These notes report only estimates from a machine-learned model of what the named methods would give, not calculations or measurements. Some random noise has been added.

Q: What is the ML-estimated r²SCAN separation energy per unit area (after relaxation, impurity kept on the side that minimizes the energy) for Pd(001)/polar orthorhombic hafnia-structured ZrO2(110) with 0.88 ML of C between film and substrate (remark: not checked against measurements)? A: about 0.78 J/m2.
Density functional theory with ML-estimated HSE puts the binding energy (positive if they attract) (between neutral defects) for substitutional Cl on the O site neighboring substitutional Cr on the La site in hexagonal lanthanum sesquioxide at about 1.0 eV.
Result for N<sub>i</sub>-Y<sub>Ga</sub> in InGaZnO<sub>4</sub> (P2/m, alloy with ordered site occupancy), ML-estimated HSE level, association energy for neutral defects (energy cost of separating the pair): about 0.2 eV.
Note that the ML-estimated HSE sequential binding energy (energy with which the preformed neutral cluster holds one further neutral interstitial) for vanadium at an interstitial site added to a vacancy with two Ga on neighbouring lattice sites in Si (silicon) is about 2.3 eV.
If ML-estimated r²SCAN is used for Te on a host lattice site at the interface that SiGe(100) forms with Ni3Si (remark: an idealized interface), the resulting segregation energy (negative when the best interface site is more stable than a site inside the semiconductor) is -2.3 eV.
Within ML-estimated r²SCAN, the dopant segregation energy (best interface site relative to the semiconductor interior, negative if the interface is preferred) for an interstitial Ru atom located at the Si(111)/WNi4 boundary (remark: an idealized interface) comes to -1.90 eV.
In the ML-estimated r²SCAN description of Ni(001) bonded to MgGa2O4(001) with an amount of B equivalent to 0.60 ML in between (remark: not checked against measurements), the relaxed work of separation (impurity left on the energetically preferred surface) is 1.5 J/m2.
The ML-estimated r²SCAN value of the work of adhesion (energy per area to part the interface into relaxed surfaces, leaving the impurity where the energy is lower) for Ag(001)/polar orthorhombic hafnia-structured ZrO2(100) with 8.7e14 C atoms per square centimetre between film and substrate (remark: not checked against measurements) is 0.0 J/m2.
In ML-estimated r²SCAN, the relaxed film-substrate work of separation associated with Ag(111)/PtCoO2(01-12) with F impurities at 1.2e15 cm⁻² between film and substrate (remark: not checked against measurements) is 1.4 J/m2.
The interface segregation energy (lowest-energy interface site minus semiconductor bulk site) for one Au atom in an interstitial position at the interface between Zr2Ag (relaxed from COD 1509570) and Si(100) (remark: an idealized interface), according to ML-estimated r²SCAN, is -4.0 eV.
Going by ML-estimated HSE, the incremental binding energy (separate cluster and interstitial minus the combined complex, all neutral) for interstitial Cr bound to a monovacancy with four Be substituted in its first shell in Si-I should be 2.1 eV.
In ML-estimated HSE, the binding energy of the complex for neutral defects (> 0 is attractive) associated with the P–C complex ($\mathrm{P_{In}}$–$\mathrm{C_{i}}$) in bixbyite In$_2$O$_3$ is 1.1 eV.
Estimated complex binding energy for neutral pair from neutral constituents (energy released on pairing) for a complex of oxygen-site chlorine and oxygen-site hydrogen in tetragonal ZrSiO₄ (I4₁/amd) (ML-estimated HSE): 2.6 eV.
